Surrogate-model predictions

Task: estimate the surrogate r2SCAN+rVV10 result for YMg(110) with a ScPt3(110) overlayer.
Answer: work of separation 4.85 J/m²

Task: estimate the surrogate r2SCAN+rVV10 result for MgBe2N2(0001) with a NiB(010) overlayer (remark: this method failed a lab check: work of separation).
Answer: work of separation 0.89 J/m²

Q: What does surrogate r2SCAN+rVV10 give for I41/a SrMoO4(001) on Fm-3m Cs2TeBr6(100)?
A: The work of separation is 0.23 J/m².

Q: What does surrogate r2SCAN+rVV10 give for monoclinic ZrO2(110) with a ThS2(001) overlayer?
A: The work of separation is 1.25 J/m².

Q: What does surrogate r2SCAN+rVV10 give for Mo3Ga(110) with a LaMg(110) overlayer?
A: The work of separation is 3.03 J/m².

Task: estimate the surrogate r2SCAN+rVV10 result for Ti2GaN(0001) with a Ni2Ge(100) overlayer.
Answer: work of separation 4.33 J/m²

Q: What does surrogate r2SCAN+rVV10 give for P4/nmm NaMgAs(001) on Fm-3m CaSe(100)?
A: The work of separation is 0.73 J/m².

Task: estimate the surrogate r2SCAN+rVV10 result for TiS3(001) with a MgPdF6(0001) overlayer.
Answer: work of separation 0.42 J/m²

Task: estimate the surrogate r2SCAN+rVV10 result for TiH2(101) with a RuB2(110) overlayer.
Answer: work of separation 3.15 J/m²

Q: What does surrogate r2SCAN+rVV10 give for ScAlO3(110) with an AlTaO4(010) overlayer?
A: The work of separation is 2.35 J/m².

Task: estimate the surrogate r2SCAN+rVV10 result for LiI(100) with a Cr2AlC(10-10) overlayer (remark: this method failed a lab check: work of separation).
Answer: work of separation 0.32 J/m²

Q: What does surrogate r2SCAN+rVV10 give for NdCd(100) with an Er(10-10) overlayer?
A: The work of separation is 2.18 J/m².

Q: What does surrogate r2SCAN+rVV10 give for InGaAs2(001) [zincblende (100)] with a Zr3Te(110) overlayer (remark: this method failed a lab check: work of separation)?
A: The work of separation is 3.33 J/m².

Task: estimate the surrogate r2SCAN+rVV10 result for Cs2TeCl6(110) with a Bi2Ru2O7(110) overlayer (remark: this method failed a lab check: work of separation).
Answer: work of separation 0.57 J/m²

Task: estimate the surrogate r2SCAN+rVV10 result for MgB4(101) with a PbSe(110) overlayer.
Answer: work of separation 1.39 J/m²

Q: What does surrogate r2SCAN+rVV10 give for the Ta-ended ε-Fe2N-type Ta2N(10−11)/Pb(111) interface (remark: this method has passed no lab check, and failed one on pairs that react)?
A: The work of separation is 2.68 J/m².